These calculated values have been blurred a little, so none is exact.

Going by approximate DFT-HSE06, the pair binding energy for neutral defects (positive means attraction) for a nitrogen–fluorine defect pair (N_{O}–F_{O}) in o-HfO2 (Pca21, No. 29) should be about 4.20 eV.
System: a vacancy–nitrogen defect pair (V_{Si}–N_{Si}) in Si; functional: approximate DFT-HSE06; pair binding energy for neutral defects (positive means attraction): about 2.30 eV.
This section concerns Al on Zr's site next to Ga on Hf's site in HfZrO4 (Pc, an ordered alloy) (remark: the host may rearrange around Al_Zr–Ga_Hf(0)), whose pair binding energy for neutral defects (positive means attraction) in approximate DFT-HSE06 is 1.2 eV.
Note that the approximate DFT-HSE06 pair binding energy for neutral defects (positive means attraction) for Sn on Zn's site next to interstitial H in wurtzite ZnO (P63mc) is 0.72 eV.
